Q: What does ML-RPBE give for the IrCoMnSi (101) surface (C2)?
A: The adsorption energy of O by RPBE is -0.19 eV.

Q: What does ML-RPBE give for the (100) surface of Ir4Ni16OsPt19 (I4/mmm)?
A: The adsorption energy of CO by RPBE is -1.84 eV.

Task: estimate the ML model of the study of adsorption in HSE06+D4 (starting from r2SCAN's structures) result for the Ta₃C₂ (001) surface (Pnma).
Answer: adsorption energy of S by HSE06+D4 -3.69 eV

Q: What does ML-RPBE give for the InY₅As₄ (010) surface (Cmcm)?
A: The adsorption energy of OH by RPBE is -1.36 eV.

Q: What does ML-RPBE give for the (0001) surface of Al3Cr7Te16 (R3m)?
A: The adsorption energy of H by RPBE is 0.14 eV.

Task: estimate the ML-RPBE result for the (001) surface of Zn2SiS4 (I-42m).
Answer: adsorption energy of O by RPBE 1.96 eV

Task: estimate the ML model of the study of adsorption in HSE06 (starting from r2SCAN's structures) result for the (01-18) surface of Ta3Pd2 (R-3m).
Answer: adsorption energy of Cl by HSE06 -2.42 eV

Task: estimate the ML-r²SCAN result for the Mg₄O₃ (001) surface (P2/m).
Answer: adsorption energy of H by r2SCAN -0.74 eV

Q: What does an ML model of the study of adsorption in HSE06 (starting from r2SCAN's structures) give for the ZnCu (111) surface (Pm3̄m)?
A: The adsorption energy of H2O by HSE06 is -0.29 eV.

Q: What does ML-r²SCAN give for the Pd₄Cu₄B (101) surface (I4/mmm)?
A: The adsorption energy of O by r2SCAN is 0.14 eV.

Task: estimate the ML model of the study of adsorption in HSE06+D4 (starting from r2SCAN+rVV10's structures) result for the (111) surface of Li2LuYTe4 (P2/m).
Answer: adsorption energy of O by HSE06+D4 0.65 eV

Task: estimate the ML model of the study of adsorption in HSE06 (starting from r2SCAN's structures) result for the (110) surface of HfBe2SiP4 (I-42d).
Answer: adsorption energy of S by HSE06 -1.01 eV

Task: estimate the ML-BEEF-vdW, on RPBE's structures result for the (112) surface of YZr7Al7GaPt16 (I4/mmm).
Answer: adsorption energy of H by BEEF-vdW -0.45 eV

Task: estimate the ML model of the study of adsorption in HSE06 (starting from r2SCAN's structures) result for the Ti₃As₂H (101̄2) surface (P3̄m1).
Answer: adsorption energy of Cl by HSE06 -2.17 eV

Task: estimate the ML-RPBE result for the RuCo₂Si (110) surface (Fm3̄m).
Answer: adsorption energy of OH by RPBE 0.01 eV

Q: What does an ML model of the study of adsorption in HSE06 (starting from r2SCAN's structures) give for the GaZn₂Cu₃ (110) surface (Pmma)?
A: The adsorption energy of F by HSE06 is -0.26 eV.